# Machine-learning estimates for possibly hypothetical materials (not first-principles results)

With ML-r2SCAN, we obtain for Sc5CS4 [I4/m] a universal elastic anisotropy index of 0.3.
Calculations on MgCuNi4P4 [I4/mmm] with ML-r2SCAN yield a universal elastic anisotropy index of 0.6.
With ML-r2SCAN, we obtain for Sr2LaScO5 [C2] a universal elastic anisotropy index of 0.4.
Calculations on TcH3C2O2Cl2 [P-1] with ML-r2SCAN+rVV10 yield a universal elastic anisotropy index of 2.5.
With ML-r2SCAN, we obtain for Ta2MnCu3 [R-3m] a universal elastic anisotropy index of 0.07.
With ML-r2SCAN, we obtain for BaMg4USi5 [Pc] a universal elastic anisotropy index of 0.15.
Calculations on Y3Al3CuIrRh [P-62m] with ML-r2SCAN yield a universal elastic anisotropy index of 0.8.
Calculations on Ba2LaRuO6 [C2/m] with ML-r2SCAN yield a universal elastic anisotropy index of 2.5.
With ML-r2SCAN, we obtain for CuMo3Te4 [P-1] a universal elastic anisotropy index of 1.9.
Calculations on Ni2Al2Si [P-3m1] with ML-r2SCAN yield a universal elastic anisotropy index of 0.09.
Calculations on Zr2MnTi3 [P-3c1] with ML-r2SCAN yield a universal elastic anisotropy index of 0.13.
Calculations on In4Sn5Si2 [P2/m] with ML-r2SCAN yield a universal elastic anisotropy index of 1.0.